Within ML-HSE06+D3, C17H17N3OS (space group #2) is found to have an E_form of -0.1 eV/atom. Within ML-r2SCAN+U, Pt2CoO5 (space group #123) is found to have an E_form of -0.7 eV/atom. Within ML-r2SCAN+rVV10, AuAg4I2Br (space group #10) is found to have an E_form of -0.1 eV/atom. Mo3Cr2Nb3Sr3F22 (space group #13) was studied in ML-r2SCAN+U, where its E_form equals -3.1 eV/atom. Ir6Pa2B (space group #225) was studied in ML-r2SCAN+rVV10, where its E_form equals -0.8 eV/atom. ZrY2S5 (space group #62) was studied in ML-r2SCAN meta-GGA, where its E_form equals -2.2 eV/atom. Within ML-r2SCAN meta-GGA, Cu12Pt3Rh (space group #123) is found to have an E_form of -0.1 eV/atom. Within ML-r2SCAN+rVV10, La4V2Sb7Pd (space group #115) is found to have an E_form of -1.0 eV/atom.